compound	symmetry	functional	states at the Fermi level [per eV per atom]
NbScCr2	P4/mmm, tetragonal	ML-r2SCAN meta-GGA	0.94